Learned estimates of DFT results.

[ML-r2SCAN+rVV10] monoclinic Al2O3 (100) covered by rock-salt MgO (100) (remark: this method failed a lab check): work of separation = 1.9 J m⁻²
[ML-r2SCAN+rVV10] InSe (0001) (P6_3/mmc) covered by cubic YSb (100) (remark: this method failed a lab check): work of separation = 0.3 J m⁻²
[ML-r2SCAN+rVV10] Fm-3m Al(110) on Fm-3m Au(100) (remark: this method failed a lab check): work of separation = 2.9 J m⁻²
[ML-r2SCAN+rVV10] cubic GaP (110) covered by tetragonal Sn (100) (remark: this method failed a lab check): work of separation = 0.8 J m⁻²